A fitted model's guesses for real and hypothetical materials (not simulated directly):

| Formula | Space group | System | Method | Remark | Result |
|---|---|---|---|---|---|
| Al$_{0.95}$Zr$_{0.05}$O$_x$N$_y$ glass (N/(N+O) = 0.5) | - | - | ML-r²SCAN with HSE06's shift | a learned potential made the glass; this method failed a lab check | predicted Tauc gap 4.1 eV |
| YHo$_{24}$Sc$_7$S$_{48}$(102) surface | I4/mmm, no. 139 | from the bulk band edges | ML-r2SCAN | 4f levels left out | IP 5.8 eV |
| PdCo$_5$Se$_8$ | C2/m, no. 12 | - | ML-r2SCAN | - | bulk modulus B$_0$ 88 GPa |
| CdCoRhO$_4$ | Pnma, no. 62 | - | ML-HSE06 | - | predicted energy band gap 2.5 eV |